Calculated results with some random noise added

According to approximate HSE06, the nearest-neighbour configuration of Ca on the Ga sublattice and substitutional Be on the Ga site in β-Ga2O3 (C2/m) has an energy of the -1/-2 transition above the valence band top of 1.75 eV.

According to approximate HSE06, a nearest-neighbor pair of zinc at an aluminum site and carbon at an aluminum site in α-Al2O3 (remark: C_Al–Zn_Al(-3) has rearranged away from the named sites; the host may rearrange around C_Al–Zn_Al(-3); the host may rearrange around C_Al(-2)) has a fixed-charge binding energy for C_Al(-2) + Zn_Al(-1) → C_Al–Zn_Al(-3) of 0.34 eV.

According to approximate HSE06, a single N interstitial paired with one H atom in an interstitial position at nearest-neighbour distance in wurtzite AlN (P63mc) has a pair binding energy at total charge +2 of 0 eV.

According to approximate HSE06, the first-neighbour pair formed by N substituting for O and an extra F atom between lattice sites in monoclinic HfO2 (remark: N_O–F_i(+3) can rearrange into a lower defect; the host may rearrange around N_O–F_i(+3); N_O–F_i(+2) can rearrange into a lower defect; the host may rearrange around N_O–F_i(+2); N_O–F_i can rearrange into a lower defect) has a thermodynamic charge transition level (+3/+2) from the valence band of 1.77 eV.

According to approximate HSE06, Ta on interstitial sites in charge state +3 in litharge-type SnO (remark: r2SCAN's barrier changed by +0.70 eV from the smaller supercell to the larger, so it may not be converged in the cell's size) has an energy barrier for diffusion (excluding formation) (within the (0 0 1) plane) of 1.95 eV.

According to approximate HSE06, substitutional In on the Zn site with the F_O substitutional defect as its nearest neighbour in B4 ZnO has an energy lowering upon pairing, F_O(+1) + In_Zn(+1) + 2 e⁻ → F_O–In_Zn(0) of -0.48 eV.

At the approximate HSE06 level, the Al_Si-V_C pair in 4H-SiC shows a neutral-state association energy of 2.64 eV.

According to approximate HSE06, C on the O sublattice and Al at a site normally held by Si side by side in α-quartz SiO2 (P3221) (remark: Al_Si–C_O(+3) may not be converged) has an energy released by the reaction Al_Si(+1) + C_O(+2) → Al_Si–C_O(+3) of 5.76 eV.

At the approximate HSE06 level, the nearest-neighbour configuration of the B-on-Ga substitution and the Zn-on-Ga substitution in zinc-blende GaAs shows a defect-pair binding energy for B_Ga(0) + Zn_Ga(-1) → B_Ga–Zn_Ga(-1) of -0.22 eV.

According to approximate r2SCAN, In migration by the interstitial mechanism in Si2N2O (Cmc21) (orthorhombic, charge +1) has a migration barrier (along [0 0 1]) of 0.28 eV.

At the approximate HSE06 level, a Se atom occupying a P site paired with interstitial H in zinc-blende InP shows a binding energy (positive if they attract) (Se_P(+1) + H_i(-1) → Se_P–H_i(0)) of 0.68 eV.

At the approximate HSE06 level, the F_N-V_Ga pair in wurtzite GaN shows a binding energy of the complex formed via F_N(+2) + v_Ga(-3) → F_N–v_Ga(-1) of 4.52 eV.